Machine-learning estimates, not calculations

* TiIr3(110)/Si2N2O(100): estimated r²SCAN+rVV10 (remark: this method failed a lab check: work of separation) work of separation W_sep 3.32 J/m^2